Estimates for ideal, clean interfaces

Fe₃C(110) [Pnma]/Ir₃Si(101) [I4/mcm] interface
functional: ML-r2SCAN+rVV10
separation work: 4.63 J/m2

Hf₂Si(101) [I4/mcm]/ZrMo₂(100) [Fd3̄m] interface
functional: ML-r2SCAN+rVV10
separation work: 4.23 J/m2

MoN(101̄0) [P6₃mc]/SrZrO₃(010) [Pnma] interface
functional: ML-r2SCAN+rVV10
remark: this method failed a lab check: work of separation
separation work: 2.37 J/m2

CoSn₂(101) [I4/mcm]/FeNi₃(110) [Pm3̄m] interface
functional: ML-r2SCAN+rVV10
separation work: 3.03 J/m2

Al(111) [Fm3̄m]/LiOH(001) [P4/nmm] interface
functional: ML-r2SCAN+rVV10
remark: this method failed a lab check: work of separation
separation work: 0.24 J/m2

Pm-3m BaSnO3(100) on P-4m2 InGaAs2(001) [zincblende (100)]
functional: ML-r2SCAN+rVV10
separation work: 1.47 J/m2

Ni(001) on a Ta₂O₅(111) substrate
functional: ML-r2SCAN+rVV10
remark: this method failed a lab check: a work of adhesion's change between two substrates
ideal work of separation (W_sep): 1.66 J/m2

YAg(110) [Pm3̄m]/Nb₅Ge₃(211) [I4/mcm] interface
functional: ML-r2SCAN+rVV10
separation work: 2.58 J/m2

Cs(100) [Im3̄m]/CuFeO₂(011̄2) [R3̄m] interface
functional: ML-r2SCAN+rVV10
remark: this method failed a lab check: work of separation
separation work: 0.76 J/m2

Ca(110) [Fm3̄m]/MgGeP₂(110) [I4̄2d] interface
functional: ML-r2SCAN+rVV10
remark: this method failed a lab check: work of separation
separation work: 2.21 J/m2

MgAu(100) [Pm3̄m]/CoCr₂O₄(110) [Fd3̄m] interface
functional: ML-r2SCAN+rVV10
remark: this method failed a lab check: work of separation
separation work: 2.3 J/m2

Cu₃Al(100) [Pmmn]/Zr₅Ge₃(101̄0) [P6₃/mcm] interface
functional: ML-r2SCAN+rVV10
separation work: 3.3 J/m2

YGe(001) [Cmcm]/HfRu(110) [Pm3̄m] interface
functional: ML-r2SCAN+rVV10
separation work: 2.63 J/m2

SrNb₂O₆(011) [P2₁/c]/Ba₂Bi₂O₅(100) [P2₁/c] interface
functional: ML-r2SCAN+rVV10
separation work: 0.77 J/m2

LaZn(110) [Pm3̄m]/LaAlO₃(101̄1) [R3̄c] interface
functional: ML-r2SCAN+rVV10
remark: this method failed a lab check: work of separation
separation work: 1.72 J/m2

P-6m2 MoC(10-10) on Pm-3m MgAu(100)
functional: ML-r2SCAN+rVV10
separation work: 2.9 J/m2

P(010) [Cmce]/BaMg₂P₂(101̄1) [P3̄m1] interface
functional: ML-r2SCAN+rVV10
separation work: 0.52 J/m2

Ti(0001) on a La₂SiO₅(100) substrate
functional: ML-r2SCAN+rVV10
remark: this method failed a lab check: a work of adhesion's change between two substrates
ideal work of separation (W_sep): 1.79 J/m2

LaNi₂(100) [Fd3̄m]/PtGe₂(010) [Pnnm] interface
functional: ML-r2SCAN+rVV10
separation work: 2.76 J/m2

Zr₅Si₃(101̄0) [P6₃/mcm]/TiSb₂(101) [I4/mcm] interface
functional: ML-r2SCAN+rVV10
separation work: 2.9 J/m2

CdF₂(110) [Fm3̄m]/BP(110) [F4̄3m] interface
functional: ML-r2SCAN+rVV10
separation work: 1.36 J/m2

SrCaGe(100) [Pnma]/Mg₄Nb₂O₉(0001) [P3̄c1] interface
functional: ML-r2SCAN+rVV10
separation work: 1.52 J/m2

V₃Ge(100) [Pm3̄n]/Nb₅Se₄(100) [I4/m] interface
functional: ML-r2SCAN+rVV10
separation work: 2.43 J/m2

NiSi(001) [Pnma]/BeTe(110) [F4̄3m] interface
functional: ML-r2SCAN+rVV10
remark: this method failed a lab check: work of separation
separation work: 0.97 J/m2

BaTiO₃(010) [Amm2]/In₆S₇(100) [P2₁/m] interface
functional: ML-r2SCAN+rVV10
separation work: 0.69 J/m2

TiAl(101) [P4/mmm]/Ti₃AlC(111) [Pm3̄m] interface
functional: ML-r2SCAN+rVV10
separation work: 4.93 J/m2

Li(110) on a brookite-type TiO₂(110) substrate
functional: ML-r2SCAN+rVV10
remark: this method failed a lab check: a work of adhesion's change between two substrates
ideal work of separation (W_sep): 2.56 J/m2

P63/mmc SrIn2P2(0001) on Cmc21 Ag5SbS4(110)
functional: ML-r2SCAN+rVV10
separation work: 1.37 J/m2

K(110) on an Al₂SiO₅(001) substrate
functional: ML-r2SCAN+rVV10
remark: this method failed a lab check: a work of adhesion's change between two substrates
ideal work of separation (W_sep): 0.74 J/m2

W(110) on HfSiO4(101) (zircon structure)
functional: ML-r2SCAN+rVV10
remark: this method failed a lab check: a work of adhesion's change between two substrates
ideal work of separation (W_sep): 1.67 J/m2

PdCu₃(110) [Pm3̄m]/VN(100) [Fm3̄m] interface
functional: ML-r2SCAN+rVV10
separation work: 2.12 J/m2

Ru₇B₃(101̄0) [P6₃mc]/Ir₂Si(001) [Pnma] interface
functional: ML-r2SCAN+rVV10
separation work: 4.38 J/m2